Machine-learning estimates, not calculations

Q: What does surrogate r2SCAN+rVV10 give for gold(111) on top of Sc-terminated scandium diboride (11−21) (remark: this method has passed no lab check, and failed one on pairs that react)?
A: The interfacial work of separation is 2.71 J m⁻².

Task: estimate the surrogate r2SCAN+rVV10 result for I4/mcm V5Si3(101) on I4/mmm NbPd3(101).
Answer: interfacial work of separation 4.5 J m⁻²

Q: What does surrogate r2SCAN+rVV10 give for Fd-3m lutetium stannate (110) deposited on F-43m copper(I) iodide (110)?
A: The interfacial work of separation is 0.43 J m⁻².

Task: estimate the surrogate r2SCAN+rVV10 result for P-6m2 MoP(10-10) on Pmc21 AlInN2(010) [wurtzite (10-10)] (remark: this method failed a lab check: work of separation).
Answer: interfacial work of separation 1.94 J m⁻²

Q: What does surrogate r2SCAN+rVV10 give for Pnnm copper diselenide (101) deposited on P4₂/nmc zirconia(101) (remark: this method failed a lab check: work of separation)?
A: The interfacial work of separation is 0.44 J m⁻².

Task: estimate the surrogate r2SCAN+rVV10 result for C2/c bismuth vanadate (110) deposited on Pna2₁ magnesium germanium nitride (100).
Answer: interfacial work of separation 1.53 J m⁻²

Q: What does surrogate r2SCAN+rVV10 give for I4/mcm pentatungsten trisilicide (110) deposited on Pm-3m Ca₃SnO(110) (remark: this method failed a lab check: work of separation)?
A: The interfacial work of separation is 1.78 J m⁻².

Q: What does surrogate r2SCAN+rVV10 give for Pm-3m VTc(100) deposited on I4₁/amd zirconium silicate (110) (remark: this method failed a lab check: work of separation)?
A: The interfacial work of separation is 2.15 J m⁻².

Task: estimate the surrogate r2SCAN+rVV10 result for Fm-3m LaSb(100) on Pm-3m Ca3PN(110) (remark: this method failed a lab check: work of separation).
Answer: interfacial work of separation 0.59 J m⁻²

Q: What does surrogate r2SCAN+rVV10 give for Cmcm Y3Ge4(001) on Pm-3m LuPd(110)?
A: The interfacial work of separation is 2.05 J m⁻².

Q: What does surrogate r2SCAN+rVV10 give for Fm-3m NiSi2(110) on I41/amd HfSiO4(101) (remark: this method failed a lab check: work of separation)?
A: The interfacial work of separation is 0.86 J m⁻².

Task: estimate the surrogate r2SCAN+rVV10 result for Im-3m niobium(100) deposited on R-3m calcium cyanamide (11-20) (remark: this method failed a lab check: work of separation).
Answer: interfacial work of separation 1.48 J m⁻²

Q: What does surrogate r2SCAN+rVV10 give for Pm-3m HfRu(100) on P-4m2 AlGaAs2(112) [zincblende (110)] (remark: this method failed a lab check: work of separation)?
A: The interfacial work of separation is 3.31 J m⁻².

Q: What does surrogate r2SCAN+rVV10 give for Fm-3m InTe(111) on Fm-3m Ir(100)?
A: The interfacial work of separation is 2.87 J m⁻².

Q: What does surrogate r2SCAN+rVV10 give for Fd-3m calcium pyroniobate (110) deposited on P2/c indium niobate (110)?
A: The interfacial work of separation is 1.23 J m⁻².

Task: estimate the surrogate r2SCAN+rVV10 result for P6₃/mmc cadmium(10-11) deposited on P6₃/mmc lanthanum fluoride selenide (10-10) (remark: this method failed a lab check: work of separation).
Answer: interfacial work of separation 0.45 J m⁻²

Q: What does surrogate r2SCAN+rVV10 give for P-3m1 Ni₂In₃(0001) deposited on R-3m antimony(0001)?
A: The interfacial work of separation is 1.15 J m⁻².

Task: estimate the surrogate r2SCAN+rVV10 result for Cmcm YGe(111) on I4/mmm ZrH2(101).
Answer: interfacial work of separation 1.79 J m⁻²

Task: estimate the surrogate r2SCAN+rVV10 result for I41/amd HfSiO4(100) on P-3m1 Mg3Nb6O11(01-12).
Answer: interfacial work of separation 1.53 J m⁻²

Q: What does surrogate r2SCAN+rVV10 give for lithium(110) on top of Si-terminated trivanadium silicide (111) (remark: this method has passed no lab check, and failed one on pairs that react)?
A: The interfacial work of separation is 2.1 J m⁻².

Q: What does surrogate r2SCAN+rVV10 give for Pnma platinum silicide (100) deposited on P4/mmm CoPt(100)?
A: The interfacial work of separation is 3.76 J m⁻².

Q: What does surrogate r2SCAN+rVV10 give for I4/mmm TiGa₃(112) deposited on Pnma yttrium scandate (100) (remark: this method failed a lab check: work of separation)?
A: The interfacial work of separation is 1.49 J m⁻².

Q: What does surrogate r2SCAN+rVV10 give for Pa-3 CoS2(100) on P6322 Ni3N(0001)?
A: The interfacial work of separation is 2.78 J m⁻².

Task: estimate the surrogate r2SCAN+rVV10 result for Pbcn calcium metaniobate (100) deposited on Fm-3m rubidium telluride (111).
Answer: interfacial work of separation 1.02 J m⁻²

Q: What does surrogate r2SCAN+rVV10 give for Y(0001) on Ta2O5(100) (B-type pentoxide structure) (remark: this method failed a lab check: a work of adhesion's change between two substrates)?
A: The interfacial work of separation is 2.42 J m⁻².

Task: estimate the surrogate r2SCAN+rVV10 result for Pm-3m MgAu(111) on Fddd Sc2Se3(001) (remark: this method failed a lab check: work of separation).
Answer: interfacial work of separation 0.91 J m⁻²

Q: What does surrogate r2SCAN+rVV10 give for P-62m tantalum nitride (10-10) deposited on I-42d silver gallium selenide (103) (remark: this method failed a lab check: work of separation)?
A: The interfacial work of separation is 2.28 J m⁻².

Q: What does surrogate r2SCAN+rVV10 give for Pm-3m NdZn(110) deposited on Fd-3m YNi₂(111)?
A: The interfacial work of separation is 2.48 J m⁻².

Task: estimate the surrogate r2SCAN+rVV10 result for R-3m LiPb(10-11) on P-6m2 WC(11-20).
Answer: interfacial work of separation 2.34 J m⁻²

Task: estimate the surrogate r2SCAN+rVV10 result for Fm-3m silver(100) deposited on P-42₁m barium tritelluride (101) (remark: this method failed a lab check: work of separation).
Answer: interfacial work of separation 1.05 J m⁻²

Q: What does surrogate r2SCAN+rVV10 give for Fm-3m hafnium dodecaboride (111) deposited on Cmcm zirconium digermanide (010)?
A: The interfacial work of separation is 4.08 J m⁻².

Task: estimate the surrogate r2SCAN+rVV10 result for R-3m Ti5Al2C3(0001) on R-3c FeBO3(0001) (remark: this method failed a lab check: work of separation).
Answer: interfacial work of separation 3.52 J m⁻²